Surrogate-model predictions

When Ca on Ga's site next to Si on In's site in CuAu-I ordered InGaAs2 (space group P-4m2) (an ordered alloy) is calculated with ML-hybrid DFT (HSE06), the binding energy (positive = bound) for Ca_Ga⁻¹ + Si_In⁺¹ ⇌ (Ca_Ga–Si_In)⁰ is 0.48 eV. We ran estimated hybrid DFT (HSE06) on the Ti_Ce-C_i associate in cubic CeO2 and found that its binding energy (positive = bound) for Ti_Ce⁰ + C_i⁰ ⇌ (Ti_Ce–C_i)⁰ is 1.53 eV. We ran ML-predicted hybrid DFT (HSE06) on the Zn_Ga-Zr_Zn associate in indium gallium zinc oxide (InGaZnO4) (space group P2/m, monoclinic) (ordered alloy phase) and found that its binding energy (positive = bound) for neutral defects is 3.17 eV. We ran ML-estimated hybrid DFT (HSE06) on the Hf_Al-C_i associate in theta-Al2O3 and found that its binding energy (positive = bound) for Hf_Al⁺¹ + C_i⁺² ⇌ (Hf_Al–C_i)⁺³ is -1.09 eV. When the Li_Zr-W_Si associate in zircon-type ZrSiO4 is calculated with estimated hybrid DFT (HSE06), the binding energy (positive = bound) for Li_Zr⁻¹ + W_Si⁺² ⇌ (Li_Zr–W_Si)⁺¹ is 1.2 eV. We ran ML-estimated hybrid DFT (HSE06) on the Ga_S-Mo_W associate in 2H-WS2 (space group P63/mmc, hexagonal) and found that its binding energy (positive = bound) for neutral defects is 0.18 eV. When the F_Si-O_C associate in 4H-SiC is calculated with surrogate hybrid DFT (HSE06), the binding energy (positive = bound) for F_Si⁻² + O_C⁰ ⇌ (F_Si–O_C)⁻² is 4.42 eV. We ran ML-estimated hybrid DFT (HSE06) on the Re_In-C_i associate in zinc-blende InP and found that its binding energy (positive = bound) for neutral defects is 1.3 eV. When the As_O-Mg_Ga associate in monoclinic Ga2O3 is calculated with ML-predicted hybrid DFT (HSE06), the binding energy (positive = bound) for Fermi level at the host's own trapped hole's level is 1.86 eV. We ran ML-hybrid DFT (HSE06) on the V_O-Ni_i associate in hexagonal La2O3 (space group P-3m1, trigonal) and found that its binding energy (positive = bound) for neutral defects is 0.62 eV. We ran ML-predicted hybrid DFT (HSE06) on the B_Ga-V_P associate in 3C-GaP and found that its binding energy (positive = bound) for B_Ga⁰ + V_P⁻¹ ⇌ (B_Ga–V_P)⁻¹ is -0.05 eV. We ran surrogate hybrid DFT (HSE06) on O on Hf's site next to interstitial Cu in monoclinic HfO2 (space group P21/c) and found that its binding energy (positive = bound) for O_Hf⁻² + Cu_i⁺¹ ⇌ (O_Hf–Cu_i)⁻¹ is 2.37 eV.